Estimated by a model fitted to DFT

| compound | symmetry | case | theory | pair binding energy for Mg_Hf′′ + Cr_i^{×} → (Mg_Hf-Cr_i)′′ (energy released on pairing) [eV] |
|---|---|---|---|---|
| o-HfO2 | Pca21 | Mg–Cr complex (Mg_Hf–Cr_i) | ML-predicted DFT-HSE06 | 0.48 |